A fitted model's guesses for possibly hypothetical materials (not simulated directly).

| Crystal | Space group | Functional | Largest longitudinal e [C/m²] |
|---|---|---|---|
| Sr2Ca2BiSbO | No. 107 | ML-r2SCAN+rVV10 and r2SCAN | 0.46 |
| Zn4B6O12Te | No. 217 | ML-r2SCAN | 0.05 |